- Bi(0001) contact to 1L-ZrS2: ML-r²SCAN+rVV10 unrelaxed W_sep 0.3 J m⁻²
- Ag3BaIn4 (P4/mmm, tetragonal): ML-r2SCAN meta-GGA predicted Eg 0.0 eV
- Ag6Mn6Pa (P6/mmm, hexagonal): ML-r2SCAN meta-GGA plasma frequency 2.7 eV
- CoCu2Sc2 (001) (I4/mmm, tetragonal): ML-r²SCAN+rVV10 surface energy per unit area 2.0 J m⁻²
- amorphous Al0.58Si0.42O0.873N0.558: ML-r2SCAN meta-GGA (remark: a learned potential made the glass) ΔE_form -2.2 eV atom⁻¹
- GeHgRb2 (001) (Cmcm, orthorhombic): ML-r2SCAN meta-GGA ionization energy 1.9 eV
- Al0.375Ga0.625As/AlAs0.875Sb0.125 on In0.75Al0.25As0.1875P0.8125(001): ML-HSE06+SOC (remark: this method failed a lab check) valence band step from AlAs0.875Sb0.125 to Al0.375Ga0.625As 0.2 eV
- amorphous Sr0.5Si0.4La0.1O0.85N0.4: an ML model of a learned potential dens. 4.1 g/cm^3
- GeScSi (P6122, hexagonal): ML-r2SCAN meta-GGA rigidity modulus 68 GPa
- GeLaO5Pr (P-3, trigonal): ML-r2SCAN meta-GGA electronic contribution to the dielectric constant 3.9
- ordered W1.5Mo1.5Nb (02-21) (R32, rhombohedral): ML-r2SCAN meta-GGA electron work function 4.0 eV
- calcium metaniobate (Pbam, orthorhombic): ML-HSE06 hybrid DFT total (electronic + ionic) dielectric constant 52
- Zn2SnSiAs4 (I-4), Yb on Zn's site: ML-HSE06 hybrid DFT (remark: further charges may be stable) (+1/0) charge transition level above the VBM 0.5 eV
- interface between In(101) and VC(001) (rock salt structure): ML-r²SCAN+rVV10 (remark: this method failed a lab check) work of separation (WoS) 1.2 J m⁻²
- tetragonal Pb2ZrTiO6(110) [perovskite (100)]/cubic IrP3(110) heterojunction: ML-r²SCAN+rVV10 with HSE06 band edges valence band step from IrP3 to Pb2ZrTiO6 -2.7 eV
- barium diazide (P21/m, monoclinic), H(i): ML-HSE06 hybrid DFT (remark: further charges may be stable) (0/-1) charge transition level above the VBM 3.0 eV
- Br2Tl (Pbca, orthorhombic): ML-GW (G0W0@r²SCAN) predicted Eg 2.9 eV
- orthorhombic AuSn4(010)/trigonal ZrS2(0001): ML-r²SCAN+rVV10 with HSE06 band edges (remark: this method failed a lab check) n-type SBH 0.3 eV
- InN3W (R3c, rhombohedral): ML-DD-RSH-CAM with spin-orbit coupling predicted Eg 1.9 eV
- Fe3Ga5O15Rb2Ti (Ia-3d, cubic): ML-r2SCAN meta-GGA total (electronic + ionic) dielectric constant 13
- FeSe5 (Cmcm), (010) surface: ML-optB86b-vdW electron work function 4.9 eV
- ordered BaGe0.5Si0.5P2 (Cmc21, orthorhombic): ML-LAK formation energy -0.7 eV atom⁻¹
- In0.1875Al0.8125N/Mg0.125Cd0.1875Zn0.6875O grown on ZnO(0001): ML-HSE06+SOC (remark: this method failed a lab check) conduction band step from In0.1875Al0.8125N to Mg0.125Cd0.1875Zn0.6875O -1.0 eV
- Al2O6W (Pbcn, orthorhombic): ML-r²SCAN+U predicted Eg 3.1 eV
- AgGaTe4Zn2 (102) (I-42m, tetragonal), from the bulk band edges: ML-HSE06 hybrid DFT ionization energy 5.5 eV
- amorphous Hf48B43Ti9: ML-r2SCAN meta-GGA (remark: a learned potential made the glass; the modulus is about 15% above a fully relaxed glass's) Young's modulus (Y) 181 GPa
- amorphous Ge21Se38S41: ML-r²SCAN with HSE06's shift (remark: a learned potential made the glass; this method failed a lab check) predicted Tauc-plot optical bandgap 2.0 eV
- HfSi on ZnO(10-10): ML-r²SCAN with HSE06 band edges (remark: this method failed a lab check) n-type SBH -0.3 eV
- SnSeS3 (Pnma), interstitial S, in the growth that favours it most: ML-r²SCAN+rVV10 with HSE06 band edges (remark: further charges may be stable) defect formation energy at mid-gap 0.9 eV
- Ge3N (Pmc21, orthorhombic): ML-DD-RSH-CAM with spin-orbit coupling predicted Eg 0.5 eV
- Cu2O5Se (C2/c, monoclinic): ML-r2SCAN meta-GGA valence-band hole effective mass 5 mₑ
- AlBi2Nd (P6/mmm, hexagonal): ML-HSE06 hybrid DFT (remark: 4f levels left out) predicted Eg 0.0 eV